# Learned estimates of DFT results for known or invented materials (not first-principles results)

ML-r²SCAN with HSE06 band edges run on MoB/4H-SiC(0001) metal-semiconductor junction (remark: this method failed a lab check) finished: electron barrier = 1.26 eV
ML-r²SCAN with HSE06 band edges run on LaZn on 3C-SiC(110) (remark: this method failed a lab check) finished: electron barrier = 0.69 eV
ML-r²SCAN with HSE06 band edges run on TiTe/Ge(111) metal-semiconductor junction (remark: this method failed a lab check) finished: electron barrier = 0.50 eV
ML-r²SCAN with HSE06 band edges run on Er3Si5/c-BN(110) metal-semiconductor junction (remark: this method failed a lab check; 4f levels left out) finished: electron barrier = 2.63 eV
ML-r²SCAN with HSE06 band edges run on Au5Sn/β-Ga2O3(001) metal-semiconductor junction (remark: this method failed a lab check) finished: electron barrier = 1.04 eV
ML-r²SCAN with HSE06 band edges run on ZrNi3 on c-BN(001) (remark: this method failed a lab check) finished: electron barrier = 3.64 eV
ML-r²SCAN with HSE06 band edges run on Pt3Sn/AlGaAs2(001) metal-semiconductor junction (remark: this method failed a lab check) finished: electron barrier = 0.93 eV
ML-r²SCAN with HSE06 band edges run on Be4B on CdS(10-10) (remark: this method failed a lab check) finished: electron barrier = -0.10 eV
ML-r²SCAN with HSE06 band edges run on GdSi/4H-SiC(000-1) metal-semiconductor junction (remark: this method failed a lab check; 4f levels left out) finished: electron barrier = 2.33 eV
ML-r²SCAN with HSE06 band edges run on MgB2/ZnS(001) metal-semiconductor junction (remark: this method failed a lab check) finished: electron barrier = 0.87 eV
ML-r²SCAN with HSE06 band edges run on Pt2Ge/F-terminated diamond(001) metal-semiconductor junction (remark: this method failed a lab check) finished: electron barrier = 1.89 eV
ML-r²SCAN with HSE06 band edges run on YPt2/InP(001) metal-semiconductor junction (remark: this method failed a lab check) finished: electron barrier = 0.15 eV